LaSr5 (P6/mmm), (10-11) surface by ML-DFT (r2SCAN) => E_vac − EF 2.60 eV
amorphous Se0.61S0.2Si0.13Sb0.06 by an ML model of a learned potential => density (d) 3.48 g/cm³
tetragonal Ta5Al10Si8Au5 (I4/mcm, tetragonal), (102) face by ML-DFT (r2SCAN) => γ_surf 1.39 J m-2
Ti15Al5Sb4 (R3m) by ML-r2SCAN+rVV10 => K0 121 GPa
tetragonal molybdenum dioxide (001)/cubic barium zirconate (100) stack by ML-r2SCAN+rVV10 with HSE06 band edges (remark: this method failed a lab check) => n-type SBH 1.62 eV
orthorhombic manganese zinc nitride Mn2ZnN (Cmcm, orthorhombic), neutral N-site vacancy, N-rich by ML-DFT (r2SCAN) => formation energy E_f 1.78 eV
monoclinic Ti2Na2RbKF12 (Pc, monoclinic) by ML-r2SCAN+rVV10 => estimated energy band gap 5.23 eV
BeSe (P63mc), Se migration by the interstitial mechanism, path: the easiest by ML-r2SCAN on a learned potential's paths => activation energy for migration 0.23 eV